formula & space group & system & functional & remark & result \\
\hline
monolayer Bi2Te3 on TaSe2 & - & - & ML-r²SCAN+rVV10 with HSE06 band edges & this method failed a lab check & electron barrier 0.32 eV \\
interface of KSb₀.₅Ta₀.₅O₃ with LaLu₀.₅Al₀.₅O₃ on LaSc₀.₂₅In₀.₇₅O₃(001) & - & - & an ML model of a dielectric-dependent hybrid with spin–orbit coupling & this method failed a lab check & hole barrier from the first layer into the second -0.44 eV \\
film of orthorhombic titanium monosilicide (210) on rhombohedral Ba₃Nb₂O₈ (0001) & - & - & ML-r²SCAN+rVV10 & this method failed a lab check & work of separation 0.76 J/m² \\
BaGe₂ & Pnma, orthorhombic & H interstitial, in the growth regime where the defect forms most readily & ML-r²SCAN with HSE06 band edges & further charges may be stable & formation energy with Fermi level in mid gap 1.30 eV \\
Mg₃Cu₂Al₁₈ & Fd3̄m, cubic & Al and Mg on each other's sites, charge: 0 & ML-r2SCAN meta-GGA & - & energy to exchange two nearby atoms 0.56 eV \\
SrNdCuS3 & Pnma & Sr on Cu's site & ML-HSE06 hybrid DFT & further charges may be stable; 4f levels left out & transition level above valence band (0/-1) 2.27 eV \\
indium bismuthide contact on silicon (111) & - & - & ML-r²SCAN with HSE06 band edges & this method failed a lab check & electron barrier 0.72 eV \\
Bi₃InO₆ & Ia3̄, cubic & - & ML-r2SCAN meta-GGA & - & electronic permittivity by r2SCAN 5.54 \\
hexagonal tungsten disulfide (0001)/tetragonal strontium hydride chloride (001), coincidence cell 2 & - & - & ML-r²SCAN+rVV10 with HSE06 band edges & - & valence offset (film less substrate) 1.52 eV \\
CsYTe₂ & R3̄m, rhombohedral & (101̄4) facet & ML-r²SCAN+rVV10 & - & ionization energy 4.43 eV \\
Li₄Ta₃VO₁₂ & R3, rhombohedral & W-for-Ta substitution, in the growth regime where the defect forms most readily & ML-r²SCAN with HSE06 band edges & further charges may be stable & formation energy with Fermi level in mid gap -0.98 eV \\
HgMn3O7 & P-1 & - & ML-r2SCAN meta-GGA & - & shear modulus 38.5 GPa \\
trimolybdenum silicide contact on c-BN (001) & - & - & ML-r2SCAN meta-GGA & - & interface energy 4.21 J/m² \\
hafnium disilicide contact on N-terminated diamond (111) & - & - & ML-r²SCAN with HSE06 band edges & this method failed a lab check & electron barrier 1.60 eV \\
amorphous Ge37Ga14S41Se8 & - & - & ML-HSE06 hybrid DFT & a learned potential made the glass & predicted gap without tail states 2.08 eV \\
SrCuSeF & P4/nmm & La on Sr's site, in the growth that favours it most & ML-r²SCAN with HSE06 band edges & further charges may be stable & formation energy with Fermi level in mid gap 0.96 eV \\
Al₂SnO₅ & Pnnm, orthorhombic & neutral missing O atom, O-rich conditions & ML-r²SCAN+rVV10 & - & formation energy 4.09 eV \\
BaHf₄N₆ & C2/m, monoclinic & neutral missing N atom, N-rich conditions & ML-r2SCAN meta-GGA & - & formation energy 3.38 eV \\
Zn₀.₇₆Mg₀.₁₆Sn₀.₀₈O₁.₀₈ glass & - & - & ML-r²SCAN+rVV10 & a learned potential made the glass & density 5.31 g/cm³ \\
Ta₅Sb₄ contact on In₂AsP (110) & - & - & ML-r²SCAN with HSE06 band edges & this method failed a lab check & electron barrier 0.02 eV \\
NVO₅ & P2₁/c, monoclinic & - & ML-HSE06 hybrid DFT & - & electronic permittivity 3.18 \\
palladium diarsenide contact on gallium arsenide (110) & - & - & ML-r2SCAN meta-GGA & - & interface energy 0.99 J/m² \\
Lu(CN₂)F & Cmcm, orthorhombic & - & ML-r2SCAN meta-GGA & - & electronic permittivity by r2SCAN 3.85 \\
amorphous Te19Si11Ga4Se66 & - & - & an ML model of a learned potential & - & density 4.22 g/cm³ \\